Estimates for ideal, clean interfaces

At the estimated r²SCAN+rVV10 level, Cmcm InBr(010) on I4/mmm Ca4Bi2O(001) shows a work per unit area to separate the interface into two free surfaces of 0.63 J m⁻².
At the estimated r²SCAN+rVV10 level, P63/mmc Ru(0001) on Pnma ZrPtGe(001) shows a work per unit area to separate the interface into two free surfaces of 4.13 J m⁻².
At the estimated r²SCAN+rVV10 level, Fm-3m Al(100) on P6422 TaSi2(10-11) shows a work per unit area to separate the interface into two free surfaces of 2.66 J m⁻².
According to estimated r²SCAN+rVV10, an I4/mmm Pt$_2$Si(100)/R-3m NaRhO$_2$(10-14) stack (remark: this method failed a lab check: work of separation) has a work per unit area to separate the interface into two free surfaces of 1.57 J m⁻².
At the estimated r²SCAN+rVV10 level, a Fm-3m Pt(111)/Pm-3n V$_3$Sb(100) stack shows a work per unit area to separate the interface into two free surfaces of 4.79 J m⁻².
At the estimated r²SCAN+rVV10 level, a P6/mmm MgB$_2$(0001)/F-43m GaAs(111)B stack (remark: this method failed a lab check: work of separation) shows a work per unit area to separate the interface into two free surfaces of 1.98 J m⁻².
According to estimated r²SCAN+rVV10, a P6$_3$mc ZnO(0001)B/P-3m1 Pr$_2$O$_3$(0001) stack has a work per unit area to separate the interface into two free surfaces of 1.87 J m⁻².
At the estimated r²SCAN+rVV10 level, Pm-3m MgAu(100) on P4/mmm TaRu(110) shows a work per unit area to separate the interface into two free surfaces of 3.19 J m⁻².
At the estimated r²SCAN+rVV10 level, the Y(0001)–B-terminated HfB$_2$(0001) interface (remark: this method has passed no lab check, and failed one on pairs that react) shows a reversible work per unit area to separate the interface into two free surfaces of 5.27 J m⁻².
At the estimated r²SCAN+rVV10 level, a Pm-3m Ba$_3$SnO(100)/P-3m1 Sb$_2$Te(0001) stack shows a work per unit area to separate the interface into two free surfaces of 1.29 J m⁻².
At the estimated r²SCAN+rVV10 level, an Im-3m Ta(100)/P6$_3$/mmc Ti(0001) stack shows a work per unit area to separate the interface into two free surfaces of 4.34 J m⁻².
According to estimated r²SCAN+rVV10, a Pnma IrGe(101)/I4/mcm CoSn$_2$(110) stack has a work per unit area to separate the interface into two free surfaces of 2.23 J m⁻².
At the estimated r²SCAN+rVV10 level, a Fd-3m SrPd$_2$(100)/I4$_1$/amd Mg$_2$NF(001) stack (remark: this method failed a lab check: work of separation) shows a work per unit area to separate the interface into two free surfaces of 1.2 J m⁻².
At the estimated r²SCAN+rVV10 level, the Fe(110)–B-terminated TaB$_2$(0001) interface (remark: this method has passed no lab check, and failed one on pairs that react) shows a reversible work per unit area to separate the interface into two free surfaces of 4.37 J m⁻².
According to estimated r²SCAN+rVV10, a P6$_3$/mmc C(0001)/P6$_3$/mmc AuSn(0001) stack has a work per unit area to separate the interface into two free surfaces of 0.44 J m⁻².
At the estimated r²SCAN+rVV10 level, the Rh(111)–B-terminated YB$_2$(0001) interface (remark: this method has passed no lab check, and failed one on pairs that react) shows a reversible work per unit area to separate the interface into two free surfaces of 5.91 J m⁻².
According to estimated r²SCAN+rVV10, a Pm-3m KTaO$_3$(110)/Pnma CaTiO$_3$(100) stack has a work per unit area to separate the interface into two free surfaces of 2.66 J m⁻².
At the estimated r²SCAN+rVV10 level, a P4/mmm FePd(001)/P2$_1$3 CoSi(100) stack shows a work per unit area to separate the interface into two free surfaces of 4.49 J m⁻².
At the estimated r²SCAN+rVV10 level, a Pnnm NiSb$_2$(010)/P4$_2$/mnm TaO$_2$(100) stack shows a work per unit area to separate the interface into two free surfaces of 0.92 J m⁻².
According to estimated r²SCAN+rVV10, I4/m Ti4O5(100) on Pm-3m Pd3Sn(100) has a work per unit area to separate the interface into two free surfaces of 2.98 J m⁻².
According to estimated r²SCAN+rVV10, a P4/mbm Nb$_3$Si$_2$(100)/P3$_1$21 GeO$_2$(10-11) stack (remark: this method failed a lab check: work of separation) has a work per unit area to separate the interface into two free surfaces of 2.88 J m⁻².
At the estimated r²SCAN+rVV10 level, a Fm-3m Th(111)/Pnma Sr$_2$Ge(100) stack (remark: this method failed a lab check: work of separation) shows a work per unit area to separate the interface into two free surfaces of 0.95 J m⁻².
At the estimated r²SCAN+rVV10 level, the Ce(111)–B-terminated ReB$_2$(0001) interface (remark: this method has passed no lab check, and failed one on pairs that react) shows a reversible work per unit area to separate the interface into two free surfaces of 3.74 J m⁻².
At the estimated r²SCAN+rVV10 level, P63/mmc Pt2B(0001) on P-3m1 HfS2(0001) (remark: this method failed a lab check: work of separation) shows a work per unit area to separate the interface into two free surfaces of 1.18 J m⁻².